Predictions of a model fitted to DFT for possibly hypothetical materials.

We ran ML-r2SCAN with HSE06 band edges on Sr vacancy in SrNdLaO4 (P212121) (remark: further charges may be stable; 4f levels left out) and found that its trap level Et − Ev (0/-) is 0.9 eV.
We ran ML-r2SCAN+rVV10 with HSE06 band edges on a Mn-site vacancy in Mn₂SnP₂S (Cmc2₁) (remark: further charges may be stable) and found that its trap level Et − Ev (0/-) is 0.6 eV.
When a N-on-O substitution in BaSrScTaO₆ (I-4) is calculated with ML-r2SCAN with HSE06 band edges (remark: further charges may be stable), the trap level Et − Ev (0/-) is 1.8 eV.
We ran ML-HSE06 hybrid DFT on a Mg-on-La substitution in lanthanum oxyselenide (P-3m1) (remark: further charges may be stable) and found that its trap level Et − Ev (0/-) is 0.3 eV.
When a Li-on-O substitution in lutetium oxyfluoride (P4/nmm) is calculated with ML-r2SCAN with HSE06 band edges (remark: further charges may be stable), the trap level Et − Ev (0/-) is 5.6 eV.
We ran ML-HSE06 hybrid DFT on N on Se's site in Ba2B4Se13 (P21/c) (remark: further charges may be stable) and found that its trap level Et − Ev (0/-) is 0.8 eV.
When a vanadium-on-Sn substitution in zinc tin phosphide (I-42d) is calculated with ML-HSE06 hybrid DFT (remark: further charges may be stable), the trap level Et − Ev (0/-) is 0.4 eV.
When Er on Ti's site in TiGeO4 (Cmmm) is calculated with ML-DD-RSH-CAM (remark: further charges may be stable; 4f levels left out), the trap level Et − Ev (0/-) is 1.0 eV.
We ran ML-DD-RSH-CAM on a N-on-S substitution in yttrium fluorosulfide (P2₁/m) (remark: further charges may be stable) and found that its trap level Et − Ev (0/-) is 1.6 eV.
When a Bi-on-Ge substitution in CuInGeSe₄ (I-4) is calculated with ML-HSE06 hybrid DFT (remark: further charges may be stable), the trap level Et − Ev (0/-) is 0.9 eV.
We ran ML-r2SCAN+rVV10 with HSE06 band edges on Co on Mg's site in MgAl2Se4 (R-3m) (remark: further charges may be stable) and found that its trap level Et − Ev (0/-) is 1.9 eV.
We ran ML-r2SCAN+rVV10 with HSE06 band edges on a S-on-In antisite in In₅P₈S₅ (C2) (remark: further charges may be stable) and found that its trap level Et − Ev (0/-) is 0.6 eV.
When a Ce-on-Hf substitution in ferroelectric orthorhombic hafnia is calculated with ML-r2SCAN with HSE06 band edges (remark: further charges may be stable), the trap level Et − Ev (0/-) is 3.5 eV.
We ran ML-r2SCAN with HSE06 band edges on a Ge-on-Sb substitution in MgTa₂Ir₃Sb₃ (Cc) (remark: further charges may be stable) and found that its trap level Et − Ev (0/-) is 0.0 eV.
When a N-on-S substitution in FeSbS (P2₁/c) is calculated with ML-r2SCAN with HSE06 band edges (remark: further charges may be stable), the trap level Et − Ev (0/-) is 0.9 eV.
When a Li-on-Ca substitution in ordered Ba₀.₄₃₇₅Sr₀.₀₆₂₅Ca₀.₅S (P-1) is calculated with ML-r2SCAN+rVV10 with HSE06 band edges (remark: further charges may be stable), the trap level Et − Ev (0/-) is 0.6 eV.